Estimates, from a fitted model

For each compound: ML-estimated total thermal conductivity [W/(m K)]; ML-estimated highest optical phonon frequency [cm⁻¹]; ML-estimated polycrystalline bulk modulus [GPa]; ML-estimated elastic modulus E [GPa]; ML-estimated average volume per atom [Å³]
SnBaSb2 is 1.2 176 38.0 43.2 36
VSF7 is 1.2 897 11.2 18.4 14.3
Y0.97La0.03VO4 is 9 888 131 136 13.4
LuYCs2F8 is 1.6 475 46.1 54 18.5
AuNaS is 1.4 326 28.6 30.7 22
P2CSe2O2F2 is 1.7 1628 8.8 14.6 19.9
Al0.58In0.42As is 7.3 367 70 89 25
NbK3Cl8 is 0.71 335 14.3 18.2 28